The following values are all machine-learning estimates of the named functional's results, rather than calculations or measurements. Some random noise has been added.

Applied to Si substituting for As paired with N substituting for As in zinc-blende GaAs (F4̄3m), ML-predicted HSE06 gives the pairing energy for neutral pair from neutral constituents (positive means attraction) as about 0.26 eV.
Note on a tungsten interstitial adjacent to a vacant cerium site in fluorite CeO2: binding energy (positive if they attract) (between neutral defects) with ML-predicted HSE06 is 7.6 eV.
The ML-predicted HSE06 result for the binding energy (positive if they attract) (between neutral defects) of the Fe–W complex (Fe_i–W_i) in zinc-blende InP is 2.3 eV.
Note on the complex formed by a N interstitial defect and a Ta atom occupying a Ca lattice site in cubic CaF2: binding energy (positive if they attract) (between neutral defects) with ML-predicted HSE06 is 7.42 eV.
Note on the Sn<sub>In</sub>-Ti<sub>i</sub> complex in bixbyite In<sub>2</sub>O<sub>3</sub> (Ia-3): binding energy (positive if they attract) (between neutral defects) with ML-predicted HSE06 is -0.07 eV.
In this work, the binding energy (positive if they attract) (between neutral defects) for a substitutional aluminum impurity at the hafnium site next to a substitutional nitrogen impurity at the oxygen site in monoclinic HfO2 (P2_1/c, monoclinic) at the ML-predicted HSE06 level is 0.52 eV.
If you need the neutral-pair binding energy (positive when the pair is more stable than its separate neutral parts) for Ba on the W sublattice immediately neighbouring the S vacancy in 1L WS2, ML-predicted HSE06 gives about 3.06 eV.
